Rough figures, taken from calculations and perturbed at random.

The binding energy (positive if they attract) (between neutral defects) that approximate HSE06 hybrid DFT assigns to a F–H defect pair (F_i–H_i) in monoclinic HfO2 (remark: F_i–H_i can rearrange into a lower defect; the host may rearrange around F_i(0); F_i can rearrange into a lower defect) is 5.1 eV.
According to approximate HSE06 hybrid DFT, the binding energy (positive if they attract) (between neutral defects) for a Hf–F defect pair (Hf_Zr–F_i) in monoclinic ZrO2 (remark: Hf_Zr–F_i can rearrange into a lower defect; the host may rearrange around F_i(0); F_i can rearrange into a lower defect) equals 0.32 eV.
According to approximate HSE06 hybrid DFT, the binding energy (positive if they attract) (between neutral defects) for a C–P defect pair (C_N–P_Si) in β-Si3N4 equals about 4.05 eV.
What does approximate HSE06 hybrid DFT give for the binding energy (positive if they attract) (between neutral defects) of an In–F defect pair (In_Ge–F_i) in Ge? about 0.6 eV.
For a F–S defect pair (F_O–S_O) in β-Ga2O3, the binding energy (positive if they attract) (between neutral defects) expected from approximate HSE06 hybrid DFT is 0.5 eV.
The binding energy (positive if they attract) (between neutral defects) obtained with approximate HSE06 hybrid DFT for a C–S defect pair (C_N–S_N) in GaN is 2.67 eV.
Method: approximate HSE06 hybrid DFT; property: binding energy (positive if they attract) (between neutral defects); structure: an Y–vacancy defect pair (Y_La–Va_La) in hexagonal La2O3 (P-3m1) (remark: the host may rearrange around Y_La–v_La(0); the host may rearrange around v_La(0)); value: about -0.28 eV.
The predicted binding energy (positive if they attract) (between neutral defects) for La on Hf's site next to N on O's site in monoclinic HfO2 (P21/c) (remark: La_Hf–N_O(0) has rearranged away from the named sites; the host may rearrange around La_Hf–N_O(0)), using approximate HSE06 hybrid DFT, is about 2.04 eV.
